Within ML-r2SCAN+U on a learned potential's paths, O diffusion via vacancies in Cd2NiO4 [P4122, tetragonal] (ion charge: 2, path: the easiest) is found to have an E_m of 1.03 eV.
NiSO4 [Pmn21] was studied in ML-r2SCAN+rVV10, where its modulus of elasticity in shear equals 58 GPa.
Within ML-r²SCAN, Zr4BeC2N [R-3m] is found to have a free-carrier plasma frequency of 3.42 eV.
Within an ML model of the study of adsorption in HSE06 (starting from r2SCAN's structures), the (0001) surface of Fe4In2O9 [P-3c1, trigonal] is found to have an energy of fluorine adsorption with the Heyd–Scuseria–Ernzerhof (HSE06) functional of 0.81 eV.
Within ML-r2SCAN+rVV10, the Au(110)/1L-HfS2 junction is found to have an unrelaxed W_sep of 0.72 J m-2.
A dilute Ba solute in Mo [Im-3m] was studied in ML-r²SCAN, where its enthalpy of solution from the pure element equals 6.23 eV.
non-crystalline Hf17Ge13Se70 was studied in ML-r2SCAN+rVV10 (remark: a learned potential made the glass), where its E-modulus equals 23.7 GPa.
Within ML-r2SCAN, quasi-harmonic to first order, La3Hf2ZnSiIr3 [C2/m, monoclinic] is found to have a direction-averaged linear expansion coefficient α_L(300 K) computed with the r2SCAN functional of 8.6 ×10⁻⁶ K⁻¹.
Pca21 ZrO2(210) on Pcca BiGaO3(100), fit 3 was studied in ML-r2SCAN+rVV10 with HSE06 band edges, where its valence-band edge of ZrO2 above that of BiGaO3 equals -0.79 eV.
a crystalline NbZrC2 gate on amorphous Al2O3 was studied in ML-r²SCAN (remark: a learned potential made the glass), where its rigid work of separation equals 1.32 J m-2.
Be on B's site in BPO4 [I222] was studied in ML-HSE (remark: further charges may be stable), where its E(0/-) - E_VBM equals 1.14 eV.
The (0001) surface of CaCd2As2 [P-3m1, trigonal] (from the bulk band edges) was studied in ML-HSE, where its VBM depth below vacuum equals 4.21 eV.